{"formula": "Cd2H5N5O8S2Se2", "sg": "P-1", "xc": "ML-r²SCAN+rVV10", "predicted minimum direct band gap [eV]": 4.10}
{"formula": "HfRuIrAl", "sg": "F-43m", "xc": "ML-r²SCAN", "predicted minimum direct band gap [eV]": 0.24}
{"formula": "KSiO(PO4)", "sg": "Pna21", "xc": "ML-r²SCAN", "predicted minimum direct band gap [eV]": 5.88}
{"formula": "Cl25Ge2Rb6Sb3", "sg": "P-1", "xc": "ML-HSE06", "predicted minimum direct band gap [eV]": 2.98}
{"formula": "LiNbO3 (lithium niobate)", "sg": "R3m", "xc": "ML-r²SCAN", "predicted minimum direct band gap [eV]": 3.87}
{"formula": "AlAs17Ir3Sn6Ta2", "sg": "R3m", "xc": "ML-HSE06", "predicted minimum direct band gap [eV]": 0.53}
{"formula": "Br2Ca2FH", "sg": "P-4m2", "xc": "ML-r²SCAN", "predicted minimum direct band gap [eV]": 4.97}
{"formula": "Ca4Ti5Ge4O22", "sg": "C2/m", "xc": "ML-HSE06", "predicted minimum direct band gap [eV]": 4.22}
{"formula": "MgO8Sc4Zn", "sg": "P-6m2", "xc": "ML-r²SCAN", "predicted minimum direct band gap [eV]": 3.72}
{"formula": "F6K2LiLu", "sg": "Fm-3m", "xc": "ML-HSE06", "predicted minimum direct band gap [eV]": 9.06}
{"formula": "ZnAl2Br2F2", "sg": "C2/m", "xc": "ML-r²SCAN+rVV10", "predicted minimum direct band gap [eV]": 2.13}
{"formula": "OSb2Se2", "sg": "P-1", "xc": "ML-r²SCAN+rVV10", "predicted minimum direct band gap [eV]": 1.21}
{"formula": "Cu3F2O2", "sg": "Pbcn", "xc": "ML-HSE06", "predicted minimum direct band gap [eV]": 3.73}
{"formula": "Eu3GaO6", "sg": "Cmc21", "xc": "ML-HSE06", "predicted minimum direct band gap [eV]": 3.27}
{"formula": "F6Sn2Zn", "sg": "P2/c", "xc": "ML-r²SCAN", "predicted minimum direct band gap [eV]": 4.13}
{"formula": "CaF5Sn", "sg": "C2/c", "xc": "ML-r²SCAN+U+rVV10", "predicted minimum direct band gap [eV]": 3.48}
{"formula": "Bi6LuO36Y17", "sg": "P1", "xc": "ML-HSE06", "predicted minimum direct band gap [eV]": 3.75}
{"formula": "K2BaSrW2O9", "sg": "Pc", "xc": "ML-HSE06", "predicted minimum direct band gap [eV]": 4.44}
{"formula": "Sc2SbS5", "sg": "Imm2", "xc": "ML-r²SCAN+rVV10", "predicted minimum direct band gap [eV]": 0.88}
{"formula": "BCaF5", "sg": "Pm", "xc": "ML-r²SCAN", "predicted minimum direct band gap [eV]": 8.11}
{"formula": "C6H6AlN3O2S", "sg": "P-1", "xc": "ML-r²SCAN+rVV10", "predicted minimum direct band gap [eV]": 2.73}
{"formula": "GeIn2O6Zn", "sg": "R3", "xc": "ML-r²SCAN", "predicted minimum direct band gap [eV]": 2.16}
{"formula": "Co2O9Sc2Sr3", "sg": "Pc", "xc": "ML-r²SCAN", "predicted minimum direct band gap [eV]": 0.90}
{"formula": "Ca2Cr3O18Sr6Ta", "sg": "P3m1", "xc": "ML-HSE06", "predicted minimum direct band gap [eV]": 1.54}
{"formula": "HoO2Rb", "sg": "C2/c", "xc": "ML-HSE06", "remark": "4f levels left out", "predicted minimum direct band gap [eV]": 5.23}
{"formula": "As3InSr3", "sg": "Pnma", "xc": "ML-r²SCAN+rVV10", "predicted minimum direct band gap [eV]": 0.85}
{"formula": "La5N3S3", "sg": "Cmcm", "xc": "ML-HSE06", "predicted minimum direct band gap [eV]": 1.69}
{"formula": "Co3Cs3Fe8O21", "sg": "Iba2", "xc": "ML-r²SCAN+U+rVV10", "predicted minimum direct band gap [eV]": 0.79}
{"formula": "Cs2Li2SSe", "sg": "C2/m", "xc": "ML-HSE06", "predicted minimum direct band gap [eV]": 3.34}
{"formula": "PPdRbS4", "sg": "P4_2/mnm", "xc": "ML-HSE06", "predicted minimum direct band gap [eV]": 2.80}
{"formula": "Cl3H4NZn", "sg": "P1", "xc": "ML-HSE06", "predicted minimum direct band gap [eV]": 5.74}
{"formula": "Ba2CeO6Ru", "sg": "P2_1/c", "xc": "ML-r²SCAN", "predicted minimum direct band gap [eV]": 0.32}